Surrogate-model predictions

surrogate r²SCAN+rVV10 predicts that a film of orthorhombic ScGe(111) on body-centered cubic Mo(110) has a work of separation W_sep of 3.82 J/m2.